Surrogate-model predictions

Compound	Method	Remark	Result
TiAl(101)/Ga-terminated 211 MAX-structured Ti2GaC(0001)	ML-estimated r2SCAN+rVV10	this method has passed no lab check, and failed one on pairs that react	reversible work per unit area to separate the interface into two free surfaces 3.27 J m⁻²
cubic Ti3AlC(100) deposited on cubic Co2FeAl(110)	ML-estimated r2SCAN+rVV10	-	work per unit area to separate the interface into two free surfaces 3.86 J m⁻²
cubic Na(100) deposited on cubic SrS(100)	ML-estimated r2SCAN+rVV10	this method failed a lab check: work of separation	work per unit area to separate the interface into two free surfaces 0.45 J m⁻²
Pm-3m TbMg(100) on Cmcm LaRh(010)	ML-estimated r2SCAN+rVV10	-	work per unit area to separate the interface into two free surfaces 1.36 J m⁻²
cubic YAg(110) deposited on cubic Lu2O3(110)	ML-estimated r2SCAN+rVV10	this method failed a lab check: work of separation	work per unit area to separate the interface into two free surfaces 2.27 J m⁻²
Pnnm CuSe2(101) on Fd-3m Pd13Te3(100)	ML-estimated r2SCAN+rVV10	-	work per unit area to separate the interface into two free surfaces 1.86 J m⁻²
Fm-3m Th(100) on P63mc InN(10-10)	ML-estimated r2SCAN+rVV10	this method failed a lab check: work of separation	work per unit area to separate the interface into two free surfaces 2.89 J m⁻²
cubic Th(100) deposited on hexagonal AuSn(10-10)	ML-estimated r2SCAN+rVV10	-	work per unit area to separate the interface into two free surfaces 2.75 J m⁻²
tetragonal Y2BiO2(001) deposited on monoclinic Pd7Se2(001)	ML-estimated r2SCAN+rVV10	-	work per unit area to separate the interface into two free surfaces 3.22 J m⁻²
Ir(001)/MgB-terminated aluminium diboride-structured MgB2(10−14)	ML-estimated r2SCAN+rVV10	this method has passed no lab check, and failed one on pairs that react	reversible work per unit area to separate the interface into two free surfaces 4.24 J m⁻²
tetragonal V8N(110) deposited on tetragonal ZnGa2Te4(100)	ML-estimated r2SCAN+rVV10	this method failed a lab check: work of separation	work per unit area to separate the interface into two free surfaces 2.16 J m⁻²
hexagonal Pt2B(0001) deposited on tetragonal Gd2BiO2(101)	ML-estimated r2SCAN+rVV10	-	work per unit area to separate the interface into two free surfaces 1.99 J m⁻²
Pm-3n Nb3Au(100) on Pm-3m YMg(110)	ML-estimated r2SCAN+rVV10	-	work per unit area to separate the interface into two free surfaces 2.87 J m⁻²
Pm-3m ScPd3(110) on P4/mbm Hf3Si2(100)	ML-estimated r2SCAN+rVV10	-	work per unit area to separate the interface into two free surfaces 4.46 J m⁻²
P63/mmc Mo2GaC(0001) on I-42d AgAlSe2(103)	ML-estimated r2SCAN+rVV10	this method failed a lab check: work of separation	work per unit area to separate the interface into two free surfaces 2.64 J m⁻²
orthorhombic ThS2(011) deposited on cubic Ge(110)	ML-estimated r2SCAN+rVV10	-	work per unit area to separate the interface into two free surfaces 1.1 J m⁻²
tetragonal TiSb2(101) deposited on hexagonal Ti3AlC2(0001)	ML-estimated r2SCAN+rVV10	-	work per unit area to separate the interface into two free surfaces 3.35 J m⁻²
rhombohedral PtTe(0001) deposited on cubic Ag(100)	ML-estimated r2SCAN+rVV10	-	work per unit area to separate the interface into two free surfaces 1.21 J m⁻²
hexagonal Ta3AlC2(0001) deposited on monoclinic CaAl4O7(110)	ML-estimated r2SCAN+rVV10	this method failed a lab check: work of separation	work per unit area to separate the interface into two free surfaces 2.04 J m⁻²
tetragonal BaWO4(001) deposited on rhombohedral CaSnO3(10-14)	ML-estimated r2SCAN+rVV10	-	work per unit area to separate the interface into two free surfaces 1.1 J m⁻²
cubic TiN(100) deposited on cubic Fe4N(100)	ML-estimated r2SCAN+rVV10	-	work per unit area to separate the interface into two free surfaces 3.19 J m⁻²
cubic NiSi2(111) deposited on tetragonal BaSrTi2O6(100) [perovskite (110)]	ML-estimated r2SCAN+rVV10	this method failed a lab check: work of separation	work per unit area to separate the interface into two free surfaces 1.34 J m⁻²
P63/mmc NbSe2(0001) on Fm-3m Rb2PtCl6(100)	ML-estimated r2SCAN+rVV10	this method failed a lab check: work of separation	work per unit area to separate the interface into two free surfaces 0.19 J m⁻²
hexagonal LiPd(10-10) deposited on tetragonal Ti5Se4(100)	ML-estimated r2SCAN+rVV10	-	work per unit area to separate the interface into two free surfaces 1.82 J m⁻²
Pb(001)/orthorhombic perovskite-structured LaGaO3(010)	ML-estimated r2SCAN+rVV10	this method failed a lab check: a work of adhesion's change between two substrates	reversible work per unit area to separate the interface into two free surfaces 1.18 J m⁻²
Cu(111)/zircon-structured YPO4(100)	ML-estimated r2SCAN+rVV10	this method failed a lab check: a work of adhesion's change between two substrates	reversible work per unit area to separate the interface into two free surfaces 0.76 J m⁻²
cubic Na(110) deposited on trigonal BaZnO2(01-12)	ML-estimated r2SCAN+rVV10	this method failed a lab check: work of separation	work per unit area to separate the interface into two free surfaces 0.76 J m⁻²
cubic Li(110) deposited on tetragonal CuGaSe2(110)	ML-estimated r2SCAN+rVV10	this method failed a lab check: work of separation	work per unit area to separate the interface into two free surfaces 1.55 J m⁻²
tetragonal Nb4O5(100) deposited on cubic ZrRh3(110)	ML-estimated r2SCAN+rVV10	-	work per unit area to separate the interface into two free surfaces 4.28 J m⁻²
cubic PbSe(110) deposited on monoclinic BaBiO3(010)	ML-estimated r2SCAN+rVV10	-	work per unit area to separate the interface into two free surfaces 0.76 J m⁻²
W(110) [Im-3m] deposited on tetragonal FeGa3(101)	ML-estimated r2SCAN+rVV10	this method failed a lab check: work of separation	work per unit area to separate the interface into two free surfaces 3.91 J m⁻²
P63/mmc AuSn(0001) on P-3m1 Cs2PtC2(10-10)	ML-estimated r2SCAN+rVV10	this method failed a lab check: work of separation	work per unit area to separate the interface into two free surfaces 0.49 J m⁻²